Compound & Method & Remark & n-type Schottky barrier [eV] \\
\hline
ZrGe$_2$/c-BN (001) stack & ML-r2SCAN with HSE06 band edges & this method failed a lab check & 3.3 \\